Rough figures, taken from calculations and perturbed at random

Task: estimate the approximate HSE06 result for yttrium replacing a hafnium atom paired with a missing oxygen atom in hafnon, HfSiO4.
Answer: energy released by the reaction Y_Hf(-1) + v_O(+2) → Y_Hf–v_O(+1) 1.07 eV

Q: What does approximate HSE06 give for Mg on In's site next to interstitial H in zinc-blende InP?
A: The binding energy, neutral complex from neutral partners is 1.59 eV.

Task: estimate the approximate HSE06 result for a H_i interstitial beside a vacant gallium site in beta-Ga2O3 (remark: v_Ga–H_i can rearrange into a lower defect; the host may rearrange around v_Ga(-2); v_Ga can rearrange into a lower defect).
Answer: energy gain upon v_Ga(-2) + H_i(+1) → v_Ga–H_i(-1) 2.5 eV

Task: estimate the approximate HSE06 result for Mn on Ga's site next to a vacancy of Ga in wurtzite GaN.
Answer: association energy for Mn_Ga(0) + v_Ga(0) → Mn_Ga–v_Ga(0) 0.75 eV

Q: What does approximate HSE06 give for As at a site normally held by Si next to a single C vacancy in 4H-SiC?
A: The binding energy (positive if they attract) (As_Si(+1) + v_C(-1) → As_Si–v_C(0)) is 2.64 eV.

Q: What does approximate HSE06 give for N on the O sublattice with Sr on the Hf sublattice as its nearest neighbour in polar orthorhombic HfO2 (remark: the host may rearrange around N_O–Sr_Hf(+5); N_O–Sr_Hf(+5) may not be converged; the host may rearrange around N_O(+5); N_O(+5) may not be converged)?
A: The binding energy associated with N_O(+5) + Sr_Hf(0) → N_O–Sr_Hf(+5) is 1.25 eV.

Q: What does approximate HSE06 give for a S atom occupying an O site next to a Cu interstitial in α-quartz SiO2?
A: The binding energy for all-neutral constituents is 0.48 eV.

Task: estimate the approximate HSE06 result for N on Si's site next to interstitial Ni in diamond cubic Si [Fd-3m] (remark: the host may rearrange around N_Si–Ni_i(0)).
Answer: neutral complex dissociation energy 0.57 eV

Q: What does approximate HSE06 give for a nearest-neighbor pair of W on the Hf site and Mg replacing a Hf atom in HfZrO4 [Pc] (an ordered alloy)?
A: The binding energy (attraction positive) for Mg_Hf(-2) + W_Hf(+1) → Mg_Hf–W_Hf(-1) is 0.84 eV.

Task: estimate the approximate HSE06 result for Mg on Al's site next to Zn on Al's site in sapphire (Al2O3).
Answer: binding energy of the -1 complex 0.07 eV

Task: estimate the approximate HSE06 result for a nearest-neighbor pair of substitutional Hf on the Ge sublattice and F on the O site in quartz-type GeO2.
Answer: neutral-state association energy 0.35 eV

Q: What does approximate HSE06 give for the first-neighbour pair formed by a single Zn vacancy and a vacancy on the Zn sublattice in zinc-blende ZnS [F-43m] (remark: v_Zn–v_Zn can rearrange into a lower defect)?
A: The stabilization energy of the pair in v_Zn(-2) + v_Zn(0) → v_Zn–v_Zn(-2) is 0.4 eV.

Task: estimate the approximate HSE06 result for magnesium substituting for titanium paired with a H_i interstitial in rutile TiO2 [P42/mnm] (remark: sensitive to the host's soft mode).
Answer: E_B (neutral) 2.73 eV

Q: What does approximate HSE06 give for a complex of Cl replacing a Te atom and P on the Te site in zinc-blende CdTe?
A: The binding energy (Fermi level at the conduction band's bottom) is 0.81 eV.

Task: estimate the approximate HSE06 result for a complex of Cl at a site normally held by O and the H interstitial at nearest-neighbour separation in m-ZrO2.
Answer: binding energy (positive if they attract) (between neutral defects) 2.59 eV

Task: estimate the approximate HSE06 result for a vacancy left by a missing C atom adjacent to an interstitial H atom in C [Fd-3m].
Answer: defect-pair binding energy for v_C(-1) + H_i(-1) → v_C–H_i(-2) 5.52 eV